Estimates for ideal, clean interfaces

Ta2AlC (0001)/Ru4Si3 (001) by ML-r2SCAN+rVV10 -> work of separation 5.28 J/m^2
V2GaC (10-10)/AlWO4 (20-1) by ML-r2SCAN+rVV10 (remark: this method failed a lab check: work of separation) -> work of separation 1.73 J/m^2
ilmenite-type calcium stannate (0001)/barium nickelate (10-10) by ML-r2SCAN+rVV10 -> work of separation 1.34 J/m^2
terbium nitride (100)/PrSF (001) by ML-r2SCAN+rVV10 -> work of separation 0.88 J/m^2
Ta5Ge3 (110)/titanium dioxide (101) (I41/amd) by ML-r2SCAN+rVV10 (remark: this method failed a lab check: work of separation) -> work of separation 2.33 J/m^2
tetragonal molybdenum dioxide (100)/barium germanate (001) by ML-r2SCAN+rVV10 (remark: this method failed a lab check: work of separation) -> work of separation 0.5 J/m^2
PtTe (0001)/ZrRh3 (100) by ML-r2SCAN+rVV10 -> work of separation 2.38 J/m^2
yttrium monoselenide (100)/barium stannate (110) by ML-r2SCAN+rVV10 (remark: this method failed a lab check: work of separation) -> work of separation 2.56 J/m^2
zirconium dodecaboride (111)/TiW (111) [bcc (111)] by ML-r2SCAN+rVV10 -> work of separation 5.71 J/m^2
PdCu3 (110)/Ti5Te4 (100) by ML-r2SCAN+rVV10 -> work of separation 1.4 J/m^2
P63/mmc Cr2AlC(0001) on Pnma Co2Si(100) by ML-r2SCAN+rVV10 -> work of separation 5.2 J/m^2
RbTbS2 (0001)/hexagonal molybdenum ditelluride (0001) by ML-r2SCAN+rVV10 -> work of separation 0.23 J/m^2
PdGa (100)/strontium titanate (100) by ML-r2SCAN+rVV10 (remark: this method failed a lab check: work of separation) -> work of separation 1.01 J/m^2
film of palladium (111) on germanium dioxide (0001) (quartz type) by ML-r2SCAN+rVV10 (remark: this method failed a lab check: a work of adhesion's change between two substrates) -> work of separation 0.59 J/m^2
HoMg (100)/tetragonal hafnium oxide (001) by ML-r2SCAN+rVV10 (remark: this method failed a lab check: work of separation) -> work of separation 2.04 J/m^2
Fm-3m Pt(111) on Fm-3m Cu(110) by ML-r2SCAN+rVV10 -> work of separation 4.04 J/m^2
TiGa3 (112)/niobium (110) by ML-r2SCAN+rVV10 -> work of separation 3.69 J/m^2
P42/mnm V8N(100) on F-43m InP(110) by ML-r2SCAN+rVV10 (remark: this method failed a lab check: work of separation) -> work of separation 3.27 J/m^2
Zr2Ni (101)/ZrPtGe (001) by ML-r2SCAN+rVV10 -> work of separation 4.12 J/m^2
palladium silicide (10-10)/titanium monoselenide (10-10) by ML-r2SCAN+rVV10 -> work of separation 1.92 J/m^2
Cu2SiS3 (010)/lanthanum oxyorthosilicate (10-1) by ML-r2SCAN+rVV10 -> work of separation 1.2 J/m^2
I4/m Ta4N5(100) on P4/nmm ZrS(001) by ML-r2SCAN+rVV10 -> work of separation 1.29 J/m^2
barium zirconate (100)/tetragonal germanium dioxide (100) by ML-r2SCAN+rVV10 -> work of separation 0.84 J/m^2
Co2AlSi2 (0001)/platinum (100) by ML-r2SCAN+rVV10 -> work of separation 4.64 J/m^2
lithium cyanamide (101)/calcium hydride chloride (001) by ML-r2SCAN+rVV10 -> work of separation 0.23 J/m^2
hexagonal niobium nitride (10-10)/Co2MnGe (111) by ML-r2SCAN+rVV10 -> work of separation 3.04 J/m^2
YbHg (110)/titanium nitride (100) by ML-r2SCAN+rVV10 -> work of separation 1.55 J/m^2
LaPt2 (111)/tin dioxide (101) by ML-r2SCAN+rVV10 (remark: this method failed a lab check: work of separation) -> work of separation 3.6 J/m^2
Cmcm SrSn(010) on Pm-3m NbIr3(100) by ML-r2SCAN+rVV10 -> work of separation 2.66 J/m^2
calcium selenide (100)/cobalt aluminate (100) by ML-r2SCAN+rVV10 -> work of separation 1.51 J/m^2
P6/mmm NbB2(0001) on I4/mmm WSi2(001) by ML-r2SCAN+rVV10 -> work of separation 4.88 J/m^2
Cm AlGa3N4(010) [wurtzite (11-20)] on R-3 ZnSnF6(01-12) by ML-r2SCAN+rVV10 -> work of separation 1.12 J/m^2